README: all listed values are machine-learned estimates of what the stated method would give and should not be cited as calculations or measurements. Some random noise has been added.

With exchange and correlation described by ML-estimated HSE06, the binding energy (cost of moving the two defects far apart, all species neutral) for a defect pair in 3C-SiC with the Cl_i defect next to H at an interstitial site is 2.9 eV.
For an extra Zr atom between lattice sites at the plane of contact between HfGe and Si(001) (remark: an idealized interface), the bulk-to-interface segregation energy at the ML-estimated r2SCAN level of theory is -3.2 eV.
Going by ML-estimated HSE06, the defect-pair binding energy for Zn at a site normally held by Si directly beside a vacancy left by a missing Ge atom in SiGe (F-43m) (remark: all defects neutral) should be 0.6 eV.
Q: What is the ML-estimated HSE06 binding energy (cost of moving the two defects far apart, all species neutral) for an adsorbed Mn atom and the Mg_Mo substitutional defect side by side in monolayer MoSe2? A: 2.8 eV.
Modelling a complex of one vacancy and one B and three C on adjoining lattice sites in germanium (remark: all defects neutral) with ML-estimated HSE06, one finds that the total binding energy is about 0.6 eV.
When an interface holding B at a dose of 4.3e14 cm^-2 between Nb(110) and Ru-ended caesium chloride-type RuSi(111) (remark: not checked against measurements) is treated with ML-estimated r2SCAN, the interfacial work of separation (both surfaces relaxed, impurity retained by the one that binds it more strongly) is 4.10 J/m².
[ML-estimated HSE06] The defect-defect binding energy for the C interstitial paired with one Ag atom in place of a host Si atom at nearest-neighbour distance in SiGe, ordered as zinc blende (the real alloy is random) (remark: all defects neutral) is 0.65 eV.
As for SiGe (F-43m) containing the V_Ge defect and Sc occupying one Ge site as nearest neighbours, the complex binding energy (sum of the two neutral formation energies minus that of the neutral pair) with ML-estimated HSE06 comes out at about 3.1 eV.
The binding energy (energy released when two neutral defects form a neutral pair) that ML-estimated HSE06 assigns to a complex of a single Ni interstitial and substitutional vanadium on the Zr site at nearest-neighbour separation in ZrO2 (P21/c) is 0.86 eV.
With exchange and correlation described by ML-estimated HSE06, the defect-defect binding energy for the 1NN complex of a single W atom replacing Si with the Mn interstitial in SiGe (remark: all defects neutral) is about 2.3 eV.
Q: What is the ML-estimated r2SCAN segregation energy for Zn on the Si sublattice at the interface of Cr3Si on SiGe(001) (remark: an idealized interface)? A: -1.3 eV.
With ML-estimated HSE06, the binding energy (separated minus paired, all defects neutral) for Ba occupying one Y site next to a vacancy on the Y sublattice in bixbyite Y2O3 is -1.4 eV.
For a single Au interstitial as a nearest neighbour of Zr on the Ti sublattice in rutile TiO2, ML-estimated HSE06 gives the pair binding strength (energy by which the neutral pair lies below its separate neutral constituents) as 0.75 eV.
For the Al-on-Ge substitution as a nearest neighbour of a single Sc atom replacing Ge in SiGe, ML-estimated HSE06 gives the pair binding energy (energy of the isolated neutral defects minus that of the neutral pair) as 0.75 eV.
Next is the 1NN complex of a single Fe atom replacing Sc with a single Zr interstitial in bixbyite Sc2O3 (remark: all defects neutral), where ML-estimated HSE06 puts the defect-defect binding energy at 4.5 eV.
